Estimates, from a fitted model

Table. ML-estimated band gap [eV].
Zn0.32Ga0.7P0.68S0.3 = 2.36
MnSiAs0.5P0.5S4 = 2.52
Hg0.94Ba0.06In4As4Se [R3m] = 0.33
K1 Se12 Ta3 Te2 = 1.07
Al0.7Sn0.3Se = 1.97
Ti3N4 = 0.89
Al2 O10 Se3 Zn1 = 5.17
Co2.9Tm0.1O4 = 1.40
Cs2Sn0.84In0.16I5.95 = 1.22
Mn0.4Eu0.6Al2Te4 = 1.79
K6.95Li0.05TaAs4 = 1.20
Ga0.9Y0.1TaO4 = 4.66
Nd4 O12 Zr3 = 4.92
La2CaZnO5 = 4.73
MnAl0.5In0.5AsO6 = 2.40
Ga4 S10 Si1 Zn2 = 3.47
Li0.4Ag1.6TiTeO6 = 2.63
Ca6 O11 Ta2 = 4.63
Gd3Mo(ClO2)3 = 3.12
Li1.36Al0.0316Mn0.7584N = 1.68
CsNbSe1.3W0.7O7 = 3.46
ZnIn2Se1.77Te2.23 = 1.55
Hg0.01Ga0.99As0.99O0.01 = 1.25
NaIn0.97Fe0.03O2 = 3.37
CsBaSb0.8As0.2S4 [Pnma] = 2.61
Tl0.93Ce0.8Si0.07Se2 = 1.47
Au3 Na3 P2 Se8 = 2.08
LaCu0.384Rb0.016Te2 = 0.61
AsIrS [P21/c] = 1.58
In0.89Ga0.11As = 0.49
Fe3 Ga5 O12 = 2.47
Rb0.08K1.92TeCl6 = 2.46